Values estimated by a neural network for materials that may not exist (not first-principles results).

[ML-r2SCAN meta-GGA] Ra3InAs3 in Cmce, (001) surface: r²SCAN adsorption energy of S = -1.23 eV
[ML-r2SCAN meta-GGA] BaThGa2Te3S3(100) slab in P2_1/m: r²SCAN adsorption energy of H = 0.74 eV
[an ML model of the study of adsorption in HSE06+D4 (starting from r2SCAN's structures)] Rh2SnTe (rhodium tin telluride) in P2_1, (012) slab: ΔE_ads of N (HSE06-D4) = 1.37 eV
[ML-r2SCAN meta-GGA] LiAl3 in Fm-3m, (110) surface: *NH3 adsorption energy ΔE from r2SCAN = -0.82 eV
[ML-r2SCAN meta-GGA] Zr5ZnPb3 in P63/mcm, (10-11) surface: r²SCAN adsorption energy of F = -2.80 eV
[ML-RPBE] Hf2IrAg in P21/m, (10-1) surface: CO adsorption energy (RPBE) = -1.51 eV
[ML-RPBE] Sc-Co-Sn compound ScCo3Sn2 in P6/mmm, (0001) slab: S adsorption energy (RPBE) = -1.96 eV
[an ML model of the study of adsorption in HSE06 (starting from r2SCAN's structures)] TiZr4N5 (titanium zirconium nitride) in I4/m, (310) slab: E_ads of OH (HSE06) = -1.60 eV
[ML-RPBE] Bi2O3 (bismuth oxide) in P-43n, (111) slab: OH adsorption energy (RPBE) = 1.40 eV
[ML-RPBE] In4GeAs3(111) slab in P-43m: OH adsorption energy (RPBE) = -0.20 eV
[ML-r2SCAN meta-GGA] C7H5LaO7S in P-1, (001) surface: r²SCAN adsorption energy of S = 0.71 eV
[ML-RPBE] Pd3Sb2Te2(11-26) slab in R-3m: N adsorption energy (RPBE) = 1.82 eV
[ML-r2SCAN meta-GGA] TlCo4Se4Si4(22-1) slab in Cm: *OH adsorption energy ΔE from r2SCAN = -0.82 eV
[an ML model of the study of adsorption in HSE06 (starting from r2SCAN's structures)] MgBeNH(10-17) slab in R-3m: E_ads(S) from HSE06 = -0.30 eV
[ML-RPBE] Li2Ni2C (lithium nickel carbide) in P4/mmm, (111) slab: H adsorption energy (RPBE) = -0.60 eV
[ML-r2SCAN meta-GGA] Y3AgGe2 (yttrium silver germanide) in Pnma, (101) slab: *CH3 adsorption energy ΔE from r2SCAN = -0.39 eV
[an ML model of the study of adsorption in HSE06+D4 (starting from r2SCAN's structures)] La2Hf2O7 (lanthanum hafnium oxide) in Fd-3m, (211) slab: ΔE_ads of F (HSE06-D4) = -1.66 eV
[an ML model of the study of adsorption in HSE06 (starting from r2SCAN+rVV10's structures)] Ta-Pd-Au compound TaPdAu in Pnma, (100) slab: E_ads(O) from HSE06 = -0.98 eV
[ML-RPBE] Ba5Sr4In4 in I4/m, (001) surface: N adsorption energy (RPBE) = -0.74 eV
[ML-RPBE] Ca-Au-In compound Ca3Au3In8 in Immm, (001) slab: H adsorption energy (RPBE) = 0.00 eV
[ML-RPBE] Li-Mg-Pb compound Li2MgPb in Fm-3m, (110) slab: S adsorption energy (RPBE) = -1.67 eV
[an ML model of the study of adsorption in HSE06 (starting from r2SCAN's structures)] Zr-Mn-Sn compound Zr2Mn5Sn3 in R3m, (0001) slab: E_ads of CO (HSE06) = -1.87 eV
[an ML model of the study of adsorption in HSE06+D4 (starting from r2SCAN's structures)] La6CoIn2N in P-1, (1-10) surface: ΔE_ads of O (HSE06-D4) = -2.97 eV
[an ML model of the study of adsorption in HSE06 (starting from r2SCAN's structures)] Hf-Sn-Bi compound Hf3SnBi2 in C2/m, (51-1) slab: E_ads of CO (HSE06) = -2.16 eV
[an ML model of the study of adsorption in HSE06 (starting from r2SCAN's structures)] Mo2N (molybdenum nitride) in Pbcn, (121) slab: E_ads(Cl) from HSE06 = -2.05 eV
[ML-RPBE] PtNi4Ge2 in P42/mnm, (110) surface: H adsorption energy (RPBE) = -0.51 eV
[an ML model of the study of adsorption in HSE06+D4 (starting from r2SCAN's structures)] Y2Ta3Ge4 (yttrium tantalum germanide) in Pnma, (001) slab: ΔE_ads of O (HSE06-D4) = -2.70 eV
[ML-RPBE] SnGe3Rh6(103) slab in I4/mmm: N adsorption energy (RPBE) = 0.57 eV
[an ML model of the study of adsorption in HSE06 (starting from r2SCAN's structures)] V3SnC (vanadium tin carbide) in Cmcm, (130) slab: E_ads(H) from HSE06 = -1.00 eV
[an ML model of the study of adsorption in HSE06+D4 (starting from r2SCAN+rVV10's structures)] Sr-In compound Sr5In3 in C2/m, (100) slab: ΔE_ads of H (HSE06-D4) = -0.70 eV
[ML-RPBE] NbCoB2 (niobium cobalt boride) in Pnma, (210) slab: H adsorption energy (RPBE) = -0.66 eV
[an ML model of the study of adsorption in HSE06+D4 (starting from r2SCAN's structures)] HgCr2O7 (mercury chromium oxide) in P3_2, (20-21) slab: CO adsorption energy (HSE06+D4) = -0.39 eV